These calculated values have been blurred a little, so none is exact

crystal	space group	case	theory	remark	result
monoclinic hafnia	P21/c	pair made of a sulfur atom occupying an oxygen lattice site and an indium atom occupying a hafnium lattice site	approximate HSE06	In_Hf–S_O(+7) may not be converged; In_Hf–S_O(+5) can rearrange into a lower defect; In_Hf–S_O(+5) may not be converged; a level of In_Hf–S_O may be missing	transition level below conduction band (+7/+5) 5.09 eV
C-type scandia	-	pair made of a vacant oxygen site and a nitrogen atom occupying an oxygen lattice site	approximate HSE06	N_O–v_O(+6) may not be converged	transition level above valence band (+6/+4) 0.3 eV
TaN	P-6m2	Mo migration by the vacancy mechanism, WC-type, on Ta's site, paired with a vacancy of Ta	approximate r2SCAN	-	migration barrier (within the (0 0 1) plane) 4 eV
C	Fd-3m	B on C's site next to N on C's site	approximate HSE06	-	transition level above valence band (0/-1) 5.04 eV